Properties predicted by machine learning for known or invented materials (not simulated directly)

## YCsP2O7 (P2_1/c)
ML-r2SCAN meta-GGA results
remark: without LO-TO splitting
maximum zone-center phonon frequency (no LO-TO splitting): 1229 1/cm